Output of a DFT surrogate for real and hypothetical materials.

When ML MoTe2 supported on 1T-TaSe2 is calculated with ML-r2SCAN+rVV10, the rigid work of separation is 0.33 J/m2.
When ML PtSe2 supported on TaC(100) is calculated with ML-r2SCAN+rVV10, the rigid work of separation is 1.10 J/m2.